Fm-3m Cu(110) on R-3c Ga2O3(0001) / ML-r²SCAN+rVV10 with HSE06 band edges (remark: this method failed a lab check) / Schottky barrier to the conduction band: 1.37 eV
face-centered cubic Th (100) on a monoclinic Ag2ZnSiO4 (010) substrate / ML-r²SCAN+rVV10 with HSE06 band edges (remark: this method failed a lab check) / Schottky barrier to the conduction band: 0.04 eV